Values estimated by a neural network.

When a β-Ga₂O₃/β-Al₀.₂₅In₀.₅Ga₁.₂₅O₃ heterostructure grown on β-Al₀.₇₅In₀.₅Ga₀.₇₅O₃(010) is calculated with an ML model of a dielectric-dependent hybrid + SOC (remark: this method failed a lab check), the valence band offset ΔE_v (positive if lower in β-Al₀.₂₅In₀.₅Ga₁.₂₅O₃) is -0.09 eV.